formula	symmetry	system	method	result
Si-terminated La2SiO5(010) with a RuAl(110) overlayer	-	-	ML-r2SCAN+rVV10	interface distance d_int 1.8 Å
monoclinic FeRuO2I	P21/m, #11	-	ML-HSE	estimated band gap with SOC 1.2 eV
orthorhombic CaBaGeO4	P212121, #19	at 300 K	ML-r²SCAN	c-axis phonon thermal conductivity k_ph 1.2 W/(m K)
monoclinic WZrVSe4	Cm, #8	-	ML-r2SCAN and PBEsol+U	(e_31,f²/ε)_max 1.0 GPa
monoclinic C16H10N4O8Zn2	P21/c, #14	-	ML-r2SCAN with spin–orbit coupling	spin-splitting parameter α of the conduction band 0.000 eV Å
hexagonal Pt4RhC2O	P-6m2, #187	-	ML-r²SCAN	bandwidth of hyperbolic dispersion 0.00 eV
monoclinic NiAg2Au8	C2/m, #12	-	ML-r²SCAN	solar absorptance of an opaque sample 25 %
monoclinic C13H12O4	P21, #4	-	ML-r2SCAN+rVV10 shifted to the HSE06 gap	Abbe number (ν_d) 19